ScGe2(010) on ZnSe(100) by ML-r²SCAN+rVV10 with HSE06 band edges (remark: this method failed a lab check) -> n-type Schottky barrier height 0.83 eV
a-HfO2/Pd3Ti interface by ML-r2SCAN meta-GGA (remark: a learned potential made the glass; this method failed a lab check) -> WF_eff 4.25 eV
Ag2Li3FeO4 (Pnnm) by ML-r²SCAN+U -> shear modulus μ 33.5 GPa
MgNiGe2O6 (R3, #146) by ML-r²SCAN+U, with HSE06's ε∞ -> static k value 10.2
amorphous Fe52Hf48 oxide by ML-r²SCAN+rVV10 (remark: a learned potential made the glass) -> mass density 7.67 g/cm^3
GaN(10-10) covered by ZrSi2 by ML-r2SCAN meta-GGA -> γ_int 0.76 J/m^2
amorphous Hf61Ti39 oxide by ML-r²SCAN+rVV10 (remark: a learned potential made the glass) -> elastic modulus (E) 140 GPa
hexagonal Co(10-11)/TiO2(110) (P4_2/mnm) stack by ML-r²SCAN+rVV10 (remark: this method failed a lab check) -> ideal work of separation 1.41 J/m^2
double perovskite bismuth nickel manganese oxide (P2_1/c, #14) by ML-r²SCAN+U (remark: without LO-TO splitting) -> highest optical phonon frequency at Γ 611 cm-1
NbZrPd2 (I4_1/amd, #141), (001) slab by ML-r2SCAN meta-GGA -> WF 4.18 eV
Tb3Dy9Ir2O24 (Cc) by ML-r²SCAN and HSE06 -> static k value 17.7
Sc4MgIr3 (R-3m, #166) by ML-r2SCAN meta-GGA -> shear modulus μ 61 GPa